Estimates only: a machine-learned model predicted what each named method would give, and no value below is a calculation or measurement. Some random noise has been added.

The ML-r2SCAN result for the relaxed film-substrate work of separation of Ru(0001) deposited over 1.3e15 Cl atoms per square centimetre on SiO2(101) (α-cristobalite structure) (remark: not checked against measurements) is 0.00 J/m².
Next is the Fe(110)-on-BaO-ended cubic perovskite-type BaTiO3(001) interface carrying 1.1e15 S atoms per square centimetre (remark: not checked against measurements), where ML-r2SCAN puts the relaxed separation work at about 0.18 J/m².
We consider Pt(111) on fluorite-type CaF2(111) with a sheet density of 1.2e15 N atoms per cm² where the two meet (remark: not checked against measurements), for which the ML-r2SCAN relaxed adhesion energy (work per area to split the interface, minimized over which surface keeps the impurity) is about 0.13 J/m².
Evaluating the work of separation for a layer of Ru(0001) on a substrate of Hf-ended HfB2(0001) (aluminium diboride structure) with Cl at 13.5 atoms per nm² sandwiched between them (remark: not checked against measurements) with ML-r2SCAN gives 0.58 J/m².
Checked the ML-r2SCAN work of separation for Os(0001) in contact with CaF2(111) (fluorite structure) across an interface containing 2.2 atoms/nm² of H (remark: not checked against measurements) and got 0.30 J/m².
For an interface holding 9.1e14 atoms/cm² of Si between Fe(110) and NaCl(110) (rock salt structure) (remark: not checked against measurements), the ML-r2SCAN relaxed work of separation (impurity left on the energetically preferred surface) is 0.2 J/m².
The relaxed separation work (lower of the values for leaving the impurity on the film or on the substrate) for an interface holding 8.7 atoms of N per square nanometre between Cr(110) and Co2Si-type Ni2Si(100) (remark: not checked against measurements), according to ML-r2SCAN, is about 2.01 J/m2.
Next is a layer of Bi(0001) on a substrate of monoclinic tungsten trioxide-type WO3(-101) with S at a coverage of 1.83 ML sandwiched between them (remark: this method failed a lab check: a work of adhesion's change between two substrates), where ML-r2SCAN+rVV10 puts the relaxed separation energy per unit area at 0.2 J/m2.
